Calculated results with some random noise added

Within approximate HSE06, an interstitial F atom adjacent to the P_C substitutional defect in 4H-SiC (remark: P_C–F_i(+2) is lower with its parts further apart) is found to have a thermodynamic charge transition level (+2/0) from the valence band of 0.56 eV.